Properties predicted by machine learning for possibly hypothetical materials (not first-principles results)

Crystal  Symmetry  System  Theory  Remark  Result
YRh5 on β-Ga2O3(100)  -  -  ML-r2SCAN  -  interface energy -0.57 J/m²
Pt2Ge(10-10) on a TmAu(110) substrate  -  -  ML-r2SCAN+rVV10  this method failed a lab check  work of separation 3.51 J/m²
magnesium aluminum oxide glass (Mg0.58Al0.42O1.21)  -  -  ML-r2SCAN+rVV10  a learned potential made the glass  formation energy -3.05 eV/atom
GeBPO5  P212121  -  ML-r2SCAN  without LO-TO splitting  highest zone-center phonon 1354 cm-1
HgAl2S4  I-4  -  ML-HSE06  -  electronic permittivity 5.07
InSb–In0.5Al0.125Ga0.375Sb heterointerface (substrate: GaSb(110))  -  -  ML-HSE06 + spin-orbit coupling  this method failed a lab check  electron barrier from the first layer into the second 0.20 eV
KCrO3Br  P21/c  -  ML-r2SCAN  without LO-TO splitting  highest zone-center phonon 1025 cm-1
Hf2Sr2CaO7  I4/mmm  -  ML-r2SCAN  without LO-TO splitting  highest zone-center phonon 746 cm-1
amorphous P58As42 oxide  -  -  ML-r2SCAN+rVV10  a learned potential made the glass  Young's modulus 52.4 GPa
a-SiO2/a-HfO2 interface with Y–Al oxide interlayer (cation ratio 75:25)  -  -  ML-r2SCAN  a learned potential made the glass; this method failed a lab check; the HfO2 is largely crystalline  threshold shift -0.288 V
CaH2  P42/mnm  (101) surface, from the bulk band edges  ML-HSE06  -  ionization potential 5.54 eV
Sn0.8125Ge0.1875/Si0.3125Ge0.6875 on Si(001)  -  -  ML-HSE06 + spin-orbit coupling  this method failed a lab check  electron barrier from the first layer into the second 0.14 eV